Estimates, from a fitted model

Columns: ML-estimated band gap [electron volts]; ML-estimated formation enthalpy [eV/atom]; ML-estimated highest optical phonon frequency [cm^-1]; ML-estimated bulk modulus [gigapascals]
Cs2Sn0.95In0.04I5.96 = 1.2, -1.1, 171, 10.4
Ba4BiAgSe6 = 1.3, -1.6, 172, 41.3
Cu3PS0.88Se3.12 = 1.6, -0.24, 431, 76
Lu3Rb3P4S16 = 3.1, -1.2, 574, 23.3
MgPb2Si2O7 = 4.5, -2.5, 1065, 79
orthorhombic AgAl0.05Ga0.95GeS4 (Fdd2, no. 43) = 2.9, -0.60, 427, 41.5
Ca2Mn2.76Al0.24O8 = 1.8, -2.5, 714, 142
Ag2NiGeS4 (I-4) = 1.5, -0.36, 397, 59
Nd1.3La0.7Ir2O7 = 0.17, -2.3, 675, 178
Zn3Nb2Se7 = 1.1, -0.9, 297, 43.9
Ba3In2As4 = 0.9, -1.0, 211, 39.3
Ba2NaCu3Se0.1S4.9 = 0.45, -1.2, 415, 51
PSbTe = 0.74, -0.05, 312, 37.1
VSe0.5S1.5 = 0.57, -0.9, 412, 51
HgNi2GeSe4 = 0.79, -0.33, 280, 51
Cd2AsF = 1.4, -1.0, 268, 62
SnMnAg2S4 = 1.9, -0.51, 348, 52
Ba0.7Hg0.3Se = 2.1, -1.7, 183, 40.2
Mn0.28Co0.72Sb2O4 = 2.3, -1.5, 732, 51
CdBiC12S2Cl13 = 2.5, -0.21, 1452, 10.9
BaSb0.6Bi0.4Te3 = 0.42, -0.9, 161, 32.4
Ga0.35In0.65P = 1.8, -0.41, 358, 75
Na3KS2 = 2.9, -1.3, 224, 27.6
Co1.5Ga0.5O3 = 1.9, -1.5, 707, 212